a-Al2O3/InGaAs2 was studied in ML-r2SCAN with hybrid band edges (remark: a learned potential made the glass; this method failed a lab check), where its conduction band offset Ec(Al2O3) − Ec(InGaAs2) equals 3.0 eV.

Within ML-r2SCAN with hybrid band edges, a-N0.9B0.1O1.5/GaN (remark: a learned potential made the glass; this method failed a lab check) is found to have a conduction band offset Ec(N0.9B0.1O1.5) − Ec(GaN) of 2.6 eV.

Within ML-r2SCAN with hybrid band edges, amorphous Pr0.9Zr0.1O1.55 on 4H-SiC (remark: a learned potential made the glass; this method failed a lab check; 4f levels left out) is found to have a conduction band offset Ec(Pr0.9Zr0.1O1.55) − Ec(4H-SiC) of -0.1 eV.

a-Sc0.9Hf0.1O1.55/InP was studied in ML-r2SCAN with hybrid band edges (remark: a learned potential made the glass; this method failed a lab check), where its conduction band offset Ec(Sc0.9Hf0.1O1.55) − Ec(InP) equals 2.6 eV.

amorphous Zr3N4 on GaN was studied in ML-r2SCAN with hybrid band edges (remark: a learned potential made the glass; this method failed a lab check), where its conduction band offset Ec(Zr3N4) − Ec(GaN) equals 0.0 eV.

Within ML-r2SCAN with hybrid band edges, amorphous Y0.8Zn0.2O1.4 on 4H-SiC (remark: a learned potential made the glass; this method failed a lab check) is found to have a conduction band offset Ec(Y0.8Zn0.2O1.4) − Ec(4H-SiC) of -0.4 eV.

a-Ta0.6Ge0.4O2.3/Si was studied in ML-r2SCAN with hybrid band edges (remark: a learned potential made the glass; this method failed a lab check), where its conduction band offset Ec(Ta0.6Ge0.4O2.3) − Ec(Si) equals 0.9 eV.

amorphous Al0.9Er0.1O1.29N0.14 on GaN was studied in ML-r2SCAN with hybrid band edges (remark: a learned potential made the glass; this method failed a lab check; 4f levels left out), where its conduction band offset Ec(Al0.9Er0.1O1.29N0.14) − Ec(GaN) equals 2.3 eV.